crystal & symmetry & theory & Debye temperature of the mean phonon frequency [K] \\
\hline
Cd$_{2}$SO$_{4}$ & P2/c & ML-r2SCAN+rVV10 & 729 \\
NaAuF6 & R-3 & ML-DFT-r2SCAN & 549 \\
vanadium(IV) oxide & Pnma & ML-r2SCAN+rVV10 & 783 \\
lithium monophosphide & P2$_{1}$/c & ML-DFT-r2SCAN & 507 \\
Hf$_{5}$GaSn$_{3}$ & P6$_{3}$/mcm & ML-DFT-r2SCAN & 249 \\
Mg$_{3}$Mo$_{2}$N$_{6}$ & Imm2 & ML-DFT-r2SCAN & 816 \\
Cs6As4P2H6O21 & C2/c & ML-DFT-r2SCAN & 1094 \\
Sc$_{6}$In$_{2}$N & Fm$\bar{3}$m & ML-DFT-r2SCAN & 376 \\
NiWO4 & C2/m & ML-r2SCAN+U & 747 \\
Ca4SnO5 & I4 & ML-DFT-r2SCAN & 526 \\
V$_{2}$Co$_{2}$GaSb & I$\bar{4}$2d & ML-DFT-r2SCAN & 424 \\
Rh3S8 & P-62c & ML-DFT-r2SCAN & 507 \\
CsScW$_{2}$O$_{8}$ & P$\bar{3}$m1 & ML-DFT-r2SCAN & 682 \\
Th2ZrPb3N6 & P3 & ML-r2SCAN+rVV10 & 499 \\
digallium trisulfide & R$\bar{3}$c & ML-DFT-r2SCAN & 405 \\
La$_{2}$YSbO$_{7}$ & Imma & ML-DFT-r2SCAN & 609 \\